LiGdMo3O8 has an ML-estimated longitudinal velocity that is 5.7 km/sec.
ML-estimated zero-frequency dielectric constant [Sr2Ga3Ge3HO13] = 8.6
Thanks — so YbZn2Bi2 has an ML-estimated thermal conductivity κ of 0.64 W/(m K), right?
Using orthorhombic La0.8Ce0.2Cu0.4Te2 [Pbcm]? Its ML-estimated Debye temperature is 188 K.
RT ML-estimated refractive index of TlNiCl3: 1.98
Product: hexagonal Sb3Sn (P63/mmc)
ML-estimated elastic constant C33: 42.1 GPa
Recall that the ML-estimated elastic constant c13 of C4Ca2GeO15Sr3 is 44.7 GPa.
The ML-estimated hardness of Cd0.87Ag0.13 is 0.63 GPa.